Machine-learning estimates (not first-principles results):

RhGeSe₄ [C2/m]
functional: ML-r2SCAN+rVV10
shear modulus of elasticity: 24.0 GPa

Cs₂CdFe(CN)₆ [Fm3̄m]
functional: ML-DFT-r2SCAN
shear modulus of elasticity: 12.0 GPa

Sr2LaBiO6 [P21/c]
functional: ML-DFT-r2SCAN
shear modulus of elasticity: 52 GPa

Ho4AlS3 [I4/mmm]
functional: ML-r2SCAN+rVV10
shear modulus of elasticity: 58 GPa

Nb2N [I41/amd]
functional: ML-DFT-PBEsol
shear modulus of elasticity: 113 GPa

Zr2Pt4GaSn [Amm2]
functional: ML-DFT-r2SCAN
shear modulus of elasticity: 67 GPa

MgHgSi₂As₄ [I4̄]
functional: ML-r2SCAN+rVV10
shear modulus of elasticity: 33.4 GPa

Ti3NiRh2Zn3 [P-62m]
functional: ML-DFT-r2SCAN
shear modulus of elasticity: 54 GPa